Predictions of a model fitted to DFT for real and hypothetical materials (not simulated directly)

Task: estimate the ML-r2SCAN and r2SCAN+rVV10 result for Zn3NaCl7 (No. 174).
Answer: high-frequency dielectric constant 2.83

Task: estimate the ML-HSE result for Na3SiPd2F15 (No. 15).
Answer: high-frequency dielectric constant 2.26

Q: What does ML-r²SCAN give for WK2O4 (No. 227)?
A: The high-frequency dielectric constant is 2.59.

Task: estimate the ML-r²SCAN result for InHgBiS4 (No. 12).
Answer: electronic part of the relative permittivity at the r²SCAN level 8.7

Q: What does ML-r²SCAN give for MoSc6Mg2O15 (No. 12)?
A: The high-frequency dielectric constant is 4.73.

Q: What does ML-r²SCAN give for HgLiKTe2 (No. 119)?
A: The electronic part of the relative permittivity at the r²SCAN level is 7.09.

Task: estimate the ML-HSE result for KSc3Tl2F12 (P-42m).
Answer: high-frequency dielectric constant 2.42

Task: estimate the ML-HSE result for NdZr2Bi3O10 (C2/c).
Answer: high-frequency dielectric constant 4.95

Task: estimate the ML-r²SCAN result for BiMgCdInO6 (R3).
Answer: electronic part of the relative permittivity at the r²SCAN level 4.94

Q: What does ML-HSE give for Zn2In4Ag4SnS8O4 (P-1)?
A: The high-frequency dielectric constant is 5.64.

Q: What does ML-r²SCAN give for HfRa4O6 (No. 167)?
A: The high-frequency dielectric constant is 4.14.

Q: What does ML-r²SCAN give for MoSiSe2N2 (Pmmn)?
A: The electronic part of the relative permittivity at the r²SCAN level is 8.5.